Q: What does ML-r²SCAN give for a (101̄0)-oriented surface of Ca₆FeTi₂ (#189)?
A: The electron work function is 2.8 eV.

Task: estimate the ML-r2SCAN+rVV10 with HSE06 band edges result for the Pt₃Sn(111)–ZrO₂(101) (tetragonal zirconia structure) interface.
Answer: electron barrier height 2.2 eV